# Estimates from a network trained on simulations (not first-principles results)

cubic SiC2N4(100) on a rhombohedral NaTlO2(10-14) substrate
functional: ML-r2SCAN+rVV10 with HSE06 band edges
valence band lineup (film measured from the substrate): -0.06 eV

P-3m1 ZrS2(0001) on R-3 ZnGeO3(0001)
functional: ML-r2SCAN+rVV10 with HSE06 band edges
valence band lineup (film measured from the substrate): 0.13 eV

orthorhombic SrH2(100) on a cubic PbSe(111) substrate
functional: ML-r2SCAN+rVV10 with HSE06 band edges
valence band lineup (film measured from the substrate): -1.68 eV

R-3c LaAlO3(01-12) on Fm-3m MgO(100)
functional: ML-r2SCAN+rVV10 with HSE06 band edges
valence band lineup (film measured from the substrate): 0.50 eV

trigonal La2O2S(0001) on a cubic LiCl(100) substrate
functional: ML-r2SCAN+rVV10 with HSE06 band edges
valence band lineup (film measured from the substrate): 1.48 eV

orthorhombic Ge2ON2(110) on a rhombohedral Al2O3(0001) substrate
functional: ML-r2SCAN+rVV10 with HSE06 band edges
valence band lineup (film measured from the substrate): 0.68 eV

orthorhombic Na2PtO2(001) on a SiO2(001) [P4_12_12] substrate
functional: ML-r2SCAN+rVV10 with HSE06 band edges
valence band lineup (film measured from the substrate): 4.02 eV

orthorhombic Gd3NbO7(100) on a cubic Cu3NbSe4(110) substrate
functional: ML-r2SCAN+rVV10 with HSE06 band edges
remark: 4f levels left out
valence band lineup (film measured from the substrate): -1.97 eV